| Formula | Symmetry | Case | Theory | Remark | Result |
|---|---|---|---|---|---|
| Ca₂Mg₂SnGe | Pnma | Mg_Ca–Ca_Mg double antisite, charge: 0 | ML-DFT-r2SCAN | - | defect formation energy E_form of a closely spaced antisite pair 1.12 eV |
| AlSnTe | R3̄m | - | ML-r2SCAN+D4 | - | direction-averaged phonon thermal conductivity of the isotopically pure crystal at 300 K from the Boltzmann transport equation with r2SCAN 8.7 W/mK |
| film of Hf₃Rh₅ on 6H-SiC (0001) | - | - | ML-r2SCAN with HSE06 band edges | this method failed a lab check | n-type Schottky barrier height 1.18 eV |
| CsTaB₂O₆ | Pmn2₁ | W on the Ta site (W_Ta) | ML-DFT-HSE06 | further charges may be stable | acceptor level (0/1-) above E_v 4.29 eV |
| CuV₂Se₆ | P2₁/c | (010) face | ML-DFT-r2SCAN | - | γ_surf 0.20 J/m^2 |
| junction between AlₓGa₁₋ₓSb (x = 0.5) and HgₓMg₁₋ₓSe (x = 0.25) (substrate: GaSb(001)) | - | - | ML-HSE06 + SOC | this method failed a lab check | conduction band offset of Hg₀.₂₅Mg₀.₇₅Se with respect to Al₀.₅Ga₀.₅Sb -0.75 eV |
| orthorhombic La₄O₄Se₃ (100)/cubic germanium (111) interface | - | - | ML-r2SCAN+rVV10 with HSE06 band edges | - | valence band offset of La₄O₄Se₃ with respect to Ge -1.39 eV |
| Sr(111) on YOF(0001) (rhombohedral oxyfluoride structure) | - | - | ML-r2SCAN+rVV10 with HSE06 band edges | - | n-type Schottky barrier height 1.07 eV |